Surrogate-model predictions

Within ML-estimated HSE06, Cl in an interstitial position adjacent to a Si vacancy in 3C-SiC (space group F-43m, #216) (remark: shallow levels aren't counted) is found to have an ε(+1/0) − E_v of 0.52 eV.
Ca on Sn's site next to Re on Sn's site in rutile SnO2 (space group P42/mnm) was studied in estimated HSE06 (remark: shallow levels aren't counted), where its ε(+1/0) − E_v equals 2.48 eV.
Cl in an interstitial position adjacent to Ta at the Ga position in GaAs was studied in estimated HSE06 (remark: shallow levels aren't counted), where its ε(0/-1) − E_v equals 1.11 eV.
Br on O's site next to a vacancy of O in α-quartz SiO2 (space group P3221) was studied in ML-HSE06 (remark: shallow levels aren't counted), where its ε(+1/0) − E_v equals 5.44 eV.
Be at the Si position adjacent to As at the Si position in beta-Si3N4 was studied in ML-predicted HSE06 (remark: shallow levels aren't counted), where its ε(+1/0) − E_v equals 0.07 eV.
Within ML-HSE06, S at the O position adjacent to As at the In position in InGaZnO4 (space group P2/m, #10) (an ordered alloy) (remark: shallow levels aren't counted) is found to have an ε(+6/+4) − E_v of 0.25 eV.
Ta on Hf's site next to a vacancy of Si in HfSiO4 (space group I41/amd) was studied in estimated HSE06 (remark: shallow levels aren't counted), where its ε(-3/-4) − E_v equals 6.42 eV.
Ga at the O position adjacent to Cu at the Mg position in MgO was studied in ML-predicted HSE06 (remark: shallow levels aren't counted), where its ε(0/-1) − E_v equals 4.07 eV.
Within estimated HSE06, Zn at the Zr position adjacent to Re at the Hf position in HfZrO4 (space group Pc, #7) (an ordered alloy) (remark: shallow levels aren't counted) is found to have an ε(-3/-4) − E_v of 5.11 eV.
Within surrogate HSE06, substitutional Se adjacent to substitutional Mg in diamond (C) (remark: shallow levels aren't counted) is found to have an ε(+1/0) − E_v of 1.6 eV.
N on O's site next to Sc on Ge's site in rutile GeO2 (space group P42/mnm) was studied in surrogate HSE06 (remark: shallow levels aren't counted), where its ε(+2/-1) − E_v equals 1.01 eV.
Sr at the Sc position adjacent to In at the Sc position in C-type Sc2O3 was studied in estimated HSE06 (remark: shallow levels aren't counted), where its ε(0/-1) − E_v equals 0.82 eV.
Within ML-estimated HSE06, Se at the N position adjacent to Li at the Si position in Si2N2O (space group Cmc21, #36) (remark: shallow levels aren't counted) is found to have an ε(0/-1) − E_v of 2.21 eV.
Cu in an interstitial position adjacent to I at the O position in cubic Y2O3 was studied in estimated HSE06 (remark: shallow levels aren't counted), where its ε(0/-2) − E_v equals 5.13 eV.
Cr in an interstitial position adjacent to substitutional S in Ge was studied in ML-HSE06 (remark: shallow levels aren't counted), where its ε(+2/+1) − E_v equals 0.13 eV.
An In vacancy adjacent to Si at the O position in bixbyite In2O3 was studied in ML-HSE06 (remark: shallow levels aren't counted), where its ε(+2/+1) − E_v equals 2.27 eV.